| Crystal | Space group | Functional | Bulk modulus B [GPa] |
|---|---|---|---|
| Sn3InPo4 | Pm-3m | ML-PBEsol | 44.7 |
| Ni3PtIr3Si2 | P-62m | ML-r2SCAN | 263 |
| YAu2In | Fm-3m | ML-r2SCAN | 101 |
| In8ZnMg2 | P4/mmm | ML-r2SCAN | 44.7 |
| Rh6PdMo2Sc2Li3 | Cmmm | ML-PBEsol | 159 |
| Zn4GeO4 | Pnn2 | ML-r²SCAN+U | 76 |
| Hf2Be2NbCuSi3 | Amm2 | ML-r2SCAN | 162 |
| HgZnSeS | R3m | ML-r2SCAN | 61 |
| MgSc4Al6O16 | C2 | ML-r2SCAN | 181 |
| Ba8Ag5P15O48 | Imm2 | ML-r²SCAN+U | 53 |
| Al3MgZn2 | P63/mmc | ML-r2SCAN | 75 |
| NiNd2O4 | Immm | ML-r²SCAN+U | 153 |